Machine-learning estimates, not calculations

* tetragonal Sn(100)/orthorhombic SrSnO3(010) stack: surrogate r2SCAN+rVV10 (remark: this method failed a lab check: work of separation) interfacial work of separation 1.1 J/m²
* monoclinic Cu6Sn5(001)/cubic CdTe(110) stack: surrogate r2SCAN+rVV10 (remark: this method failed a lab check: work of separation) interfacial work of separation 0.75 J/m²
* Cmcm ScGe(001) on Pmn21 TaIrTe4(001): surrogate r2SCAN+rVV10 interfacial work of separation 0.74 J/m²
* P42/nmc HgI2(001) on Fm-3m BaF2(110): surrogate r2SCAN+rVV10 interfacial work of separation 0.19 J/m²
* rhombohedral GeTe(11-20)/pyrite-type PtAs2(110) stack: surrogate r2SCAN+rVV10 interfacial work of separation 1.32 J/m²
* orthorhombic NiSi(111)/orthorhombic MoP2(021) stack: surrogate r2SCAN+rVV10 interfacial work of separation 2.68 J/m²
* B1 HoS(100)/body-centered cubic W(100) stack: surrogate r2SCAN+rVV10 interfacial work of separation 2.47 J/m²
* cubic NiAl(110)/4H-CdBr2(0001) [4H polytype] stack: surrogate r2SCAN+rVV10 (remark: this method failed a lab check: work of separation) interfacial work of separation 0.23 J/m²
* tetragonal CdSiAs2(101)/tetragonal AgGaSe2(101) stack: surrogate r2SCAN+rVV10 interfacial work of separation 0.8 J/m²
* cubic NdSe(100)/anti-ThCr2Si2-type Gd2BiO2(001) stack: surrogate r2SCAN+rVV10 interfacial work of separation 1.76 J/m²
* triclinic Nb2Se9(001)/cubic ZnSe(110) stack: surrogate r2SCAN+rVV10 interfacial work of separation 0.3 J/m²
* hexagonal Ru(10-10)/rhombohedral CaSnF6(01-12) stack: surrogate r2SCAN+rVV10 (remark: this method failed a lab check: work of separation) interfacial work of separation 0.73 J/m²